Machine-learning estimates for known or invented materials (not first-principles results).

crystal; symmetry; case; method; remark; result
Cu3AgP8; P21; (001) surface, from the bulk band edges; ML-r2SCAN+rVV10; -; ionization potential (IP) 4.90 eV
Cu₃Au₄Zn; P4/mmm, No. 123; -; ML-r2SCAN; -; enthalpy of formation -0.09 eV atom⁻¹
Ra₂AuInO₄(001) surface; P4/mmm, No. 123; from the bulk band edges; ML-r2SCAN; -; ionization potential (IP) 3.00 eV
K₃OI(100) [Pm3̄m]/In₂O₃(0001) [R3̄c] heterostructure, fit 2; -; -; ML-r2SCAN+rVV10 with HSE06 band edges; -; valence band lineup (K₃OI measured from In₂O₃) 1.90 eV
Sr₂SiS₈O₂₈; P2₁/c, No. 14; at T = 300 K; ML-r2SCAN; -; lattice contribution to thermal conductivity in the isotopically pure limit 0.84 W/(m K)
InAs/In₀.₄₃₇₅Al₀.₅₆₂₅As₀.₆₂₅P₀.₃₇₅ heterojunction, strained to Ge (110); -; -; ML-HSE06 with spin–orbit coupling; this method failed a lab check; valence band lineup (InAs measured from In₀.₄₃₇₅Al₀.₅₆₂₅As₀.₆₂₅P₀.₃₇₅) 0.74 eV
Mg2GaPN4; Pmn21; Al on Mg's site; ML-HSE06; further charges may be stable; (0/+) CTL above the VBM 4.03 eV
amorphous SiO₂ covered by Hf₃Y; -; -; ML-r2SCAN; "a learned potential made the glass; this method failed a lab check"; effective work function 3.34 eV
Hf₃Ni₅; Cmcm, No. 63; -; ML-PBEsol; -; electron-phonon resistivity at 300 K 49 μΩ cm
Mn₂Zn₇Sn₂Au₅(213̄1) surface; R3̄, No. 148; -; ML-r2SCAN; -; electron work function 4.38 eV
a-Se₀.₄₃Ge₀.₃₂Y₀.₂₅; -; -; ML-r2SCAN; a learned potential made the glass; total dielectric constant (electronic + ionic) 21.7
WAs2Te2O10; C2/c; (100) surface, from the bulk band edges; ML-r2SCAN; -; ionization potential (IP) 6.88 eV
Ca2K4Zn3Al; P-4m2; -; ML-r2SCAN; -; predicted bandgap energy 0.00 eV
GaAsSb (Sb fraction 0.375)/Al₀.₂₅Ga₀.₇₅As₀.₀₆₂₅Sb₀.₉₃₇₅ heterojunction, strained to InAs (001); -; -; ML-HSE06 with spin–orbit coupling; this method failed a lab check; valence band lineup (GaAs₀.₆₂₅Sb₀.₃₇₅ measured from Al₀.₂₅Ga₀.₇₅As₀.₀₆₂₅Sb₀.₉₃₇₅) 0.02 eV
amorphous 80.4SiO2-16.5MgO-3.1Ta2O5 (mol%); -; -; ML-r2SCAN; a learned potential made the glass; ΔE_form -2.91 eV atom⁻¹
HfSiO₄(110) [I4₁/amd] contacted by TiW(110) [Fd3̄m] [bcc (110)]; -; -; ML-r2SCAN+rVV10 with HSE06 band edges; this method failed a lab check; Schottky barrier height for electrons 2.10 eV
BaAg2F6; P-1; (011) surface, from the bulk band edges; ML-r2SCAN+rVV10; -; ionization potential (IP) 7.39 eV
single-layer SnS on an Ir(100) electrode; -; -; ML-r2SCAN+rVV10; -; unrelaxed separation energy per unit area 2.86 J m-2
K₃AuO(110) [Pm3̄m]/PtSn₂(110) [Fm3̄m] interface; -; -; ML-r2SCAN+rVV10; this method failed a lab check; separation work 0.55 J m-2
BiNO₄; C2/m, No. 12; -; ML-r2SCAN+U; -; conduction-band effective mass 1.21 m_0
GeV3O9; P-1; -; ML-r2SCAN+U; -; conduction-band effective mass 3.2 m_0
Y₂AsSe; I4₁/amd, No. 141; -; ML-r2SCAN; -; enthalpy of formation -1.99 eV atom⁻¹
Sc₂SeSCl₂(010) surface; P2/c, No. 13; -; ML-r2SCAN+D4; -; ionization potential (IP) 6.69 eV
Fm-3m Al(111) on Ccce AuSn4(010); -; -; ML-r2SCAN+rVV10; this method failed a lab check; separation work 1.19 J m-2
Fm-3m Fe3Al(100) on Ibam SiSe2(110); -; -; ML-r2SCAN+rVV10 with HSE06 band edges; this method failed a lab check; Schottky barrier height for electrons 0.86 eV
a-Sn₀.₇₇Si₀.₁₄Ga₀.₀₉O₁.₉₆; -; -; ML-r2SCAN+rVV10; a learned potential made the glass; elastic modulus (E) 115 GPa
HZn₃Ni₃Pr(P₂O₇)₄; P1, No. 1; -; ML-r2SCAN+U; -; shear modulus of elasticity 50 GPa
Cs₄Lu₄BeIn₆P₁₂; I4₁/acd, No. 142; -; ML-r2SCAN+rVV10; -; effective hole mass 0.89 m_0
Sn₂Ge₂Te₃; R3̄m, No. 166; -; ML-r2SCAN; -; plasma energy 2.05 eV
Ba₂SrTeO₆; Fm3̄m, No. 225; H at the O position; ML-HSE06; further charges may be stable; (0/+) CTL above the VBM 3.62 eV
Tl₂S (dithallium sulfide); P6₃/mmc, No. 194; (101̄0)-oriented surface; ML-r2SCAN; -; surface energy γ 0.12 J m-2
Ba2CuGe2O7; P-421m; (201) surface; ML-r2SCAN; -; surface energy γ 0.77 J m-2